Estimates for ideal, clean interfaces

[estimated r2SCAN+rVV10] HfO2(010) [Pbca] on an OsAl2(001) [I4/mmm] substrate: work of separation (WoS) = 2.5 J m-2
[estimated r2SCAN+rVV10] Sm2O2Te(103) [I4/mmm] on an InGaAs2(100) [P-4m2] [zincblende (110)] substrate: work of separation (WoS) = 0.7 J m-2
[estimated r2SCAN+rVV10] Ar(110) [Fm-3m] on a Ca3Ti2O7(110) [Cmc21] substrate: work of separation (WoS) = 0.1 J m-2
[estimated r2SCAN+rVV10] TiGe2(010) [Fddd] on an In4Te3(010) [Pnnm] substrate (remark: this method failed a lab check: work of separation): work of separation (WoS) = 0.7 J m-2
[estimated r2SCAN+rVV10] NbGe2(10-10) [P6222] on a Sc2O3(110) [Ia-3] substrate (remark: this method failed a lab check: work of separation): work of separation (WoS) = 2 J m-2
[estimated r2SCAN+rVV10] W(110) [Im-3m] on a ScNi2(111) [Fd-3m] substrate: work of separation (WoS) = 5 J m-2
[estimated r2SCAN+rVV10] TaGe2(10-11) [P6222] on a Sn(110) [I41/amd] substrate: work of separation (WoS) = 1.9 J m-2
[estimated r2SCAN+rVV10] Ti2O3(0001) [R-3c] on a Pd(111) [Fm-3m] substrate: work of separation (WoS) = 3.3 J m-2
[estimated r2SCAN+rVV10] WC(11-20) [P-6m2] on a V3B2(100) [P4/mbm] substrate: work of separation (WoS) = 5.2 J m-2
[estimated r2SCAN+rVV10] Ta2C(0001) [P-3m1] on a TiSi2(010) [Cmcm] substrate: work of separation (WoS) = 4.7 J m-2
[estimated r2SCAN+rVV10] Ta(110) [Im-3m] on a Cu2ZnGeS4(001) [I-42m] substrate (remark: this method failed a lab check: work of separation): work of separation (WoS) = 3 J m-2
[estimated r2SCAN+rVV10] V2AlC(0001) [P63/mmc] on a K3OI(110) [Pm-3m] substrate (remark: this method failed a lab check: work of separation): work of separation (WoS) = 0.5 J m-2
[estimated r2SCAN+rVV10] P42/mnm MoO2(101) on Pm-3m PrHg(111): work of separation (WoS) = 2.7 J m-2
[estimated r2SCAN+rVV10] Ni(111) [Fm-3m] on a NiS(10-11) [R3m] substrate: work of separation (WoS) = 2.6 J m-2
[estimated r2SCAN+rVV10] AlB2(10-12) [P6/mmm] on a Hf(10-10) [P63/mmc] substrate: work of separation (WoS) = 4.3 J m-2
[estimated r2SCAN+rVV10] Fm-3m RbBr(100) on P-3m1 Hf2N2S(01-11): work of separation (WoS) = 0.3 J m-2
[estimated r2SCAN+rVV10] HoRh(111) [Pm-3m] on a SrF2(110) [Fm-3m] substrate (remark: this method failed a lab check: work of separation): work of separation (WoS) = 1 J m-2
[estimated r2SCAN+rVV10] Pa(110) [I4/mmm] on a PtIn2(111) [Fm-3m] substrate: work of separation (WoS) = 2.6 J m-2
[estimated r2SCAN+rVV10] V3Si(100) [Pm-3n] on a LiZn(100) [Fd-3m] substrate: work of separation (WoS) = 2.5 J m-2
[estimated r2SCAN+rVV10] TiGa3(112) [I4/mmm] on an InPO4(010) [Cmcm] substrate (remark: this method failed a lab check: work of separation): work of separation (WoS) = 1.3 J m-2
[estimated r2SCAN+rVV10] Zr5Al3C(0001) [P63/mcm] on a Ti3AlC2(0001) [P63/mmc] substrate: work of separation (WoS) = 3.9 J m-2
[estimated r2SCAN+rVV10] Nb5Se4(100) [I4/m] on a Ge(111) [Fd-3m] substrate (remark: this method failed a lab check: work of separation): work of separation (WoS) = 0.9 J m-2
[estimated r2SCAN+rVV10] Cu3Au(111) [Pm-3m] on a ScNiBi(100) [F-43m] substrate (remark: this method failed a lab check: work of separation): work of separation (WoS) = 2.1 J m-2
[estimated r2SCAN+rVV10] Nb3Sn(100) [Pm-3n] on an AlP(100) [F-43m] substrate (remark: this method failed a lab check: work of separation): work of separation (WoS) = 3.2 J m-2
[estimated r2SCAN+rVV10] CuBS2(101) [I-42d] on a NdPdBi(110) [F-43m] substrate: work of separation (WoS) = 1.3 J m-2
[estimated r2SCAN+rVV10] Nb3Si2(100) [P4/mbm] on a Nb2O5(001) [C2/c] substrate (remark: this method failed a lab check: work of separation): work of separation (WoS) = 2.3 J m-2
[estimated r2SCAN+rVV10] TiSe(10-10) [P63/mmc] on an AgAlSe2(110) [I-42d] substrate (remark: this method failed a lab check: work of separation): work of separation (WoS) = 0.6 J m-2
[estimated r2SCAN+rVV10] RbErS2(0001) [R-3m] on a Th3N4(01-15) [R-3m] substrate: work of separation (WoS) = 0.3 J m-2
[estimated r2SCAN+rVV10] La(111) [Fm-3m] on a RbCl(100) [Fm-3m] substrate (remark: this method failed a lab check: work of separation): work of separation (WoS) = 0.4 J m-2
[estimated r2SCAN+rVV10] Ag(001) deposited on YSi(010) (CrB structure) (remark: this method has passed no lab check, and failed one on pairs that react): interfacial cleavage energy = 1.8 J m-2
[estimated r2SCAN+rVV10] P-4m2 InGaP2(001) [zincblende (100)] on I-42d CaGeN2(001): work of separation (WoS) = 1.9 J m-2
[estimated r2SCAN+rVV10] Cu3Au(100) [Pm-3m] on a Hf3Ge2(110) [P4/mbm] substrate: work of separation (WoS) = 3.9 J m-2